Machine-learning estimates, not calculations

a Cmcm KCuO₂(010)/P6₃mc ZnO(0001)B junction was studied in ML-r2SCAN+rVV10, where its work of separation per unit area equals 1.3 J/m2.
an Ibam V₆Si₅(010)/Pm3̄m ScPt₃(100) junction was studied in ML-r2SCAN+rVV10, where its work of separation per unit area equals 4.6 J/m2.